Learned estimates of DFT results for known or invented materials (not simulated directly)

Ti2V3Mo4 in No. 164 was studied in ML-r2SCAN meta-GGA, where its resistivity × MFP, worst axis equals 10.5 ×10⁻¹⁶ Ω m².

Within ML-r2SCAN meta-GGA, NbLiP in No. 11 is found to have a resistivity × MFP, worst axis of 48.8 ×10⁻¹⁶ Ω m².

BaNi2Ge2 in I-4 was studied in ML-r2SCAN meta-GGA, where its resistivity × MFP, worst axis equals 28.6 ×10⁻¹⁶ Ω m².

SrPd2In7 in No. 139 was studied in ML-r2SCAN meta-GGA, where its resistivity × MFP, worst axis equals 19.1 ×10⁻¹⁶ Ω m².